Crystal  Space group  Functional  Predicted VBM–CBM gap [eV]
Pb3BiRuIrO9  Cc  ML-HSE06  0.69
Sr9Sc2H2BrN7  P-1  ML-HSE06  2.61
ZnHg$_{2}$CuF$_{8}$  I-4m2, tetragonal  ML-HSE06  3.86
ULaCl$_{6}$  P-6, hexagonal  ML-HSE06  3.00
Mn$_{3}$Be$_{2}$O$_{8}$  C2/m, monoclinic  ML-HSE06  3.12
SrGa2O4  P4/mmm  ML-HSEsol  4.34
V$_{6}$Tl$_{6}$Na$_{2}$Cs$_{3}$Cl$_{40}$  P-31m, trigonal  ML-HSE06  0.00
Al$_{2}$Ba$_{9}$K$_{3}$N$_{9}$  Pnma, orthorhombic  ML-DD-RSH-CAM with spin-orbit coupling  1.81
CaOHI  C2/m, monoclinic  ML-PBE0  5.68
ZrSnS2  P63/mmc  ML-HSE06  0.00
CrKGeSe$_{3}$  P2$_{1}$/m, monoclinic  ML-HSE06  1.27
Y2Sc5TiPdC3  P63mc  ML-HSE06  0.00
Hf3Sb4  Pnma  ML-HSE06  0.00
Hg$_{8}$Sb$_{3}$Au$_{8}$Se$_{9}$  P1, triclinic  ML-HSE06  0.00
Te$_{2}$As$_{3}$Pt$_{5}$Au$_{5}$S$_{10}$  P-1, triclinic  ML-DD-r²SCANH with spin-orbit coupling  0.74
NaH2PO3Se  Cm  ML-HSE06  5.02
CsZnScS3  I41/a  ML-HSE06  3.11
GdRa$_{2}$SbO$_{6}$  P2$_{1}$, monoclinic  ML-G0W0 with spin-orbit coupling  5.70
Au$_{3}$LiCs$_{2}$F$_{12}$  R-3, rhombohedral  ML-HSE06  4.61
H9 K1 Rb2 Zn3  P6$_{3}$/mmc, hexagonal  ML-HSE06  4.16
Au$_{3}$Bi$_{3}$F$_{22}$  P1, triclinic  ML-HSEsol  2.56
RbAuPuS3  Cmcm  ML-HSE06  1.11
Co$_{4}$Sn$_{3}$Ge$_{3}$Hg$_{6}$  R-3, rhombohedral  ML-HSE06  0.00
Ta$_{3}$Gd$_{12}$PO$_{28}$  C2/m, monoclinic  ML-HSE06  4.96
Ca$_{2}$OBr$_{2}$  R-3m, rhombohedral  ML-HSE06  5.15
Mo$_{2}$LaCaO$_{8}$  I-4, tetragonal  ML-HSE06  1.49
Cr$_{2}$GdFrO$_{8}$  P-3m1, trigonal  ML-HSE06  4.07
Mg2CdP2  P63mc  ML-HSE06  1.65
GaY$_{5}$S$_{9}$  P-1, triclinic  ML-DD-RSH-CAM with spin-orbit coupling  3.46
La$_{24}$FeMg$_{7}$O$_{48}$  Cmmm, orthorhombic  ML-HSE06  1.75
Li$_{6}$Sr$_{5}$Na$_{4}$Ge$_{5}$Se$_{20}$  P2$_{1}$/m, monoclinic  ML-HSE06  2.47
Cs3InO3  P21/c  ML-G0W0 with spin-orbit coupling  4.19